Machine-learning estimates, not calculations

α-Al2O3, Be on Al's site next to Te on O's site by ML-predicted HSE06 (remark: shallow levels aren't counted) => ε(+1/0) − E_V 2.36 eV